Q: What does ML-HSE give for the (001) surface of triclinic Y2SiO4(CO3) [P-1] (from the bulk band edges)?
A: The E_vac − E_VBM is 7.95 eV.

Task: estimate the ML-HSE result for the monoclinic ScVO2(SO3)2(001) surface [P21/c] (from the bulk band edges).
Answer: E_vac − E_VBM 7.79 eV

Q: What does ML-HSE give for monoclinic C2H6ONCl [P21/m]?
A: The estimated band gap is 6.33 eV.

Task: estimate the ML-HSE result for monoclinic Ni2NbV3O12 [Pm].
Answer: estimated band gap 3.05 eV

Q: What does ML-r²SCAN with HSE06 band edges give for PtAl2 on 6H-SiC(000-1) (remark: this method failed a lab check)?
A: The n-SBH is 1.24 eV.

Q: What does ML-HSE give for the monoclinic RhAs2(001) surface [P21/c] (from the bulk band edges)?
A: The E_vac − E_VBM is 5.17 eV.

Task: estimate the ML-r²SCAN+U result for monoclinic Sr2Ac2CoFeO8 [Pm].
Answer: m_h* 0.83 m_e

Task: estimate the ML-r²SCAN+rVV10 result for triclinic Li32CoC25SN10O11 [P-1].
Answer: estimated band gap 1.11 eV